orthorhombic ZnBeTe2 (Pmn21), europium dopant on a zinc site (Eu_Zn), in the growth limit that most favours this defect; ML-r2SCAN+rVV10 with HSE06 band edges (remark: further charges may be stable); formation energy ΔEf with the Fermi level at the center of the bandgap 2.07 eV
triclinic Y2S3 (P-1), hydrogen in an interstitial position (H_i); an ML model of the study of a defect (r2SCAN, against HSE06's band edges) (remark: further charges may be stable); defect formation energy E_f (EF at midgap, most favorable chemical potentials) 1.14 eV
monoclinic LaV3O9 (P21/m), nitrogen dopant on an oxygen site (N_O); an ML model of the study of a defect (r2SCAN, against HSE06's band edges) (remark: further charges may be stable); defect formation energy E_f (EF at midgap, most favorable chemical potentials) 4.24 eV
monoclinic Mg2CdSe3 (Cc), oxygen in an interstitial position (O_i); an ML model of the study of a defect (r2SCAN+rVV10, against HSE06's band edges) (remark: further charges may be stable); defect formation energy E_f (EF at midgap, most favorable chemical potentials) 2.29 eV
triclinic ordered Al2Se0.75S2.25 (P-1), hydrogen in an interstitial position (H_i); an ML model of the study of a defect (r2SCAN+rVV10, against HSE06's band edges) (remark: further charges may be stable); defect formation energy E_f (EF at midgap, most favorable chemical potentials) 1.11 eV
Na3SbO3 (I-43m), N on O's site, in the growth that favours it most; ML-r2SCAN with HSE06 band edges (remark: further charges may be stable); formation energy ΔEf with the Fermi level at the center of the bandgap 2.56 eV
triclinic Ca4P6O19 (P-1), promethium dopant on a calcium site (Pm_Ca), in the growth limit that most favours this defect; ML-r2SCAN with HSE06 band edges (remark: further charges may be stable); formation energy ΔEf with the Fermi level at the center of the bandgap 0.51 eV
La4O4TeSe (P-3m1), In on Se's site; an ML model of the study of a defect (r2SCAN, against HSE06's band edges) (remark: further charges may be stable); defect formation energy E_f (EF at midgap, most favorable chemical potentials) 1.60 eV
tetragonal ordered Zr0.75Ti0.25O2 (I-42m), nickel in an interstitial position (Ni_i); an ML model of the study of a defect (r2SCAN, against HSE06's band edges, with one trapped carrier's self-interaction removed) (remark: further charges may be stable); defect formation energy E_f (EF at midgap, most favorable chemical potentials) 1.50 eV
monoclinic KNaScInO4 (P21/m), oxygen interstitial (O_i), in the growth limit that most favours this defect; ML-r2SCAN with HSE06 band edges (remark: further charges may be stable); formation energy ΔEf with the Fermi level at the center of the bandgap 2.27 eV
tetragonal PrOBr (P4/nmm), nitrogen dopant on an oxygen site (N_O), in the growth limit that most favours this defect; ML-r2SCAN+rVV10 with HSE06 band edges (remark: further charges may be stable); formation energy ΔEf with the Fermi level at the center of the bandgap 0.75 eV
Ca3Al4Se9 (P-1), V on Al's site, in the growth that favours it most; ML-r2SCAN with HSE06 band edges (remark: further charges may be stable); formation energy ΔEf with the Fermi level at the center of the bandgap 0.68 eV
AgAl3Sb2Se2 (P-4m2), Sb on Se's site, in the growth that favours it most; ML-r2SCAN with HSE06 band edges (remark: further charges may be stable); formation energy ΔEf with the Fermi level at the center of the bandgap 0.60 eV
monoclinic InMoO4F (P21/c), fluorine-site vacancy (V_F), in the growth limit that most favours this defect; ML-r2SCAN with HSE06 band edges (remark: further charges may be stable); formation energy ΔEf with the Fermi level at the center of the bandgap -0.29 eV
monoclinic ordered Cd0.5Zn0.5Se (Cm), manganese dopant on a zinc site (Mn_Zn), in the growth limit that most favours this defect; ML-r2SCAN+rVV10 with HSE06 band edges (remark: further charges may be stable); formation energy ΔEf with the Fermi level at the center of the bandgap -0.10 eV
rhombohedral NaSmSe2 (R-3m), lanthanum dopant on a sodium site (La_Na), in the growth limit that most favours this defect; ML-r2SCAN+rVV10 with HSE06 band edges (remark: further charges may be stable); formation energy ΔEf with the Fermi level at the center of the bandgap -1.46 eV
Cd4Te3S (Pmm2), Li on Cd's site, in the growth that favours it most; ML-r2SCAN+rVV10 with HSE06 band edges (remark: further charges may be stable); formation energy ΔEf with the Fermi level at the center of the bandgap 0.32 eV
trigonal K2GeF6, oxygen dopant on a fluorine site (O_F), in the growth limit that most favours this defect; ML-r2SCAN with HSE06 band edges (remark: further charges may be stable); formation energy ΔEf with the Fermi level at the center of the bandgap 1.76 eV
LaAlO3 (R-3c), interstitial H; an ML model of the study of a defect (r2SCAN, against HSE06's band edges, with one trapped carrier's self-interaction removed) (remark: further charges may be stable); defect formation energy E_f (EF at midgap, most favorable chemical potentials) 1.89 eV
rhombohedral Ge6O (R-3m), gold dopant on an oxygen site (Au_O), in the growth limit that most favours this defect; ML-r2SCAN with HSE06 band edges (remark: further charges may be stable); formation energy ΔEf with the Fermi level at the center of the bandgap 1.17 eV
rhombohedral Sr7Zr(BO3)6 (R-3), zinc dopant on a zirconium site (Zn_Zr), in the growth limit that most favours this defect; ML-r2SCAN with HSE06 band edges (remark: further charges may be stable); formation energy ΔEf with the Fermi level at the center of the bandgap -0.65 eV
rhombohedral Ca2InSb3S6 (R3), antisite calcium on the sulfur sublattice (Ca_S), in the growth limit that most favours this defect; ML-r2SCAN+rVV10 with HSE06 band edges (remark: further charges may be stable); formation energy ΔEf with the Fermi level at the center of the bandgap 2.69 eV
triclinic K2Zn(H2P2O7)2·2H2O (P-1), vanadium dopant on a zinc site, in the growth limit that most favours this defect; ML-r2SCAN with HSE06 band edges (remark: further charges may be stable); formation energy ΔEf with the Fermi level at the center of the bandgap 0.60 eV
tetragonal BaZnAsCl (P4/nmm), lanthanum dopant on a barium site (La_Ba), in the growth limit that most favours this defect; ML-r2SCAN with HSE06 band edges (remark: further charges may be stable); formation energy ΔEf with the Fermi level at the center of the bandgap -0.14 eV